{"compound": "Ni2In in contact with ZnS(001)", "method": "ML-r2SCAN with HSE06 band edges", "remark": "this method failed a lab check", "electron barrier [eV]": 1.5}
{"compound": "TiAl3 in contact with Si(100), with Sr segregated at the interface", "method": "ML-r2SCAN with HSE06 band edges", "remark": "this method failed a lab check", "electron barrier [eV]": 0.2}
{"compound": "Au2Ga in contact with O-terminated diamond(100)", "method": "ML-r2SCAN with HSE06 band edges", "remark": "this method failed a lab check", "electron barrier [eV]": 3.2}
{"compound": "CuS in contact with β-Ga2O3(100)", "method": "ML-r2SCAN with HSE06 band edges", "remark": "this method failed a lab check", "electron barrier [eV]": 1.1}
{"compound": "CuTe on ZnO(000-1)", "method": "ML-r2SCAN with HSE06 band edges", "remark": "this method failed a lab check", "electron barrier [eV]": 1.3}
{"compound": "NiB in contact with ZnO(0001)", "method": "ML-r2SCAN with HSE06 band edges", "remark": "this method failed a lab check", "electron barrier [eV]": -0.3}
{"compound": "VNi3 in contact with Si(110), with Y segregated at the interface", "method": "ML-r2SCAN with HSE06 band edges", "remark": "this method failed a lab check", "electron barrier [eV]": 0.4}
{"compound": "Ir in contact with β-Ga2O3(-201)", "method": "ML-r2SCAN with HSE06 band edges", "remark": "this method failed a lab check", "electron barrier [eV]": 1.1}
{"compound": "Sc3CoC4 on β-Ga2O3(001)", "method": "ML-r2SCAN with HSE06 band edges", "remark": "this method failed a lab check", "electron barrier [eV]": -0.1}
{"compound": "V3Ge in contact with SiGe(110)", "method": "ML-r2SCAN with HSE06 band edges", "remark": "this method failed a lab check", "electron barrier [eV]": 0.6}
{"compound": "ZrAl3 on SiGe(001)", "method": "ML-r2SCAN with HSE06 band edges", "remark": "this method failed a lab check", "electron barrier [eV]": 0.5}
{"compound": "Y5Si3 in contact with GaN(0001)", "method": "ML-r2SCAN with HSE06 band edges", "remark": "this method failed a lab check", "electron barrier [eV]": 0.5}
{"compound": "Zr5Pb3 in contact with H-terminated diamond(100)", "method": "ML-r2SCAN with HSE06 band edges", "remark": "this method failed a lab check", "electron barrier [eV]": 4.8}
{"compound": "ZrH in contact with ZnS(001)", "method": "ML-r2SCAN with HSE06 band edges", "remark": "this method failed a lab check", "electron barrier [eV]": 1.0}
{"compound": "Ti2Cu3 on Si(111)", "method": "ML-r2SCAN with HSE06 band edges", "remark": "this method failed a lab check", "electron barrier [eV]": 0.3}
{"compound": "NbB2 in contact with SiGe(110)", "method": "ML-r2SCAN with HSE06 band edges", "remark": "this method failed a lab check", "electron barrier [eV]": 0.6}
{"compound": "HfSi2 in contact with β-Ga2O3(100)", "method": "ML-r2SCAN with HSE06 band edges", "remark": "this method failed a lab check", "electron barrier [eV]": 0.1}
{"compound": "Nb3Au2 in contact with Ge(100)", "method": "ML-r2SCAN with HSE06 band edges", "remark": "this method failed a lab check", "electron barrier [eV]": 0.5}
{"compound": "BeCu in contact with ZnO(000-1)", "method": "ML-r2SCAN with HSE06 band edges", "remark": "this method failed a lab check", "electron barrier [eV]": 0.2}
{"compound": "BeCu in contact with H-terminated diamond(110)", "method": "ML-r2SCAN with HSE06 band edges", "remark": "this method failed a lab check", "electron barrier [eV]": 4.9}
{"compound": "Zr2Si in contact with O-terminated diamond(100)", "method": "ML-r2SCAN with HSE06 band edges", "remark": "this method failed a lab check", "electron barrier [eV]": 3.1}
{"compound": "Ga in contact with CdZnTe2(110)", "method": "ML-r2SCAN with HSE06 band edges", "remark": "this method failed a lab check", "electron barrier [eV]": 0.6}
{"compound": "Yb in contact with N-terminated diamond(110)", "method": "ML-r2SCAN with HSE06 band edges", "remark": "this method failed a lab check", "electron barrier [eV]": 2.4}
{"compound": "YPt3 in contact with ZnS(001)", "method": "ML-r2SCAN with HSE06 band edges", "remark": "this method failed a lab check", "electron barrier [eV]": 1.1}